Machine-learning estimates, not calculations

When vacancy-mediated vanadium diffusion on the C sublattice in 4H-SiC in P63mc (-2 charge state) is calculated with ML-predicted r2SCAN, the migration barrier is 3.87 eV.

We ran ML-r2SCAN on interstitial Ba diffusion in C in Fd-3m (diamond-cubic, charge +2) and found that its hopping barrier for long-range diffusion is 3.9 eV.

We ran ML-r2SCAN on migration of interstitial Se in HfO2 in P21/c (monoclinic, charge -2) and found that its activation energy for migration is 2 eV.

We ran ML-r2SCAN on Cr on interstitial sites [+1] in zinc-blende ZnTe and found that its hopping barrier for long-range diffusion is 0.52 eV.